Neural-network predictions for known or invented materials (not simulated directly)

Crystal  Theory  Remark  Ec − EF at the interface [eV]
ZnO(0001) with an YS overlayer  ML-r²SCAN with HSE06 band edges  this method failed a lab check  -0.2
InAlAs2(001) with a Ta2AlC overlayer  ML-r²SCAN with HSE06 band edges  this method failed a lab check  0.4
RhSi on Ge(111)  ML-r²SCAN with HSE06 band edges  this method failed a lab check  0.7
ScRu on Si(111)  ML-r²SCAN with HSE06 band edges  this method failed a lab check  0.3